Estimates for ideal, clean interfaces

{"compound": "MgCu2-type ScNi₂(110)/SiO₂(100) [P4₁2₁2] junction", "method": "ML-estimated r2SCAN+rVV10", "remark": "this method failed a lab check: work of separation", "work of separation [J/m²]": 3.45}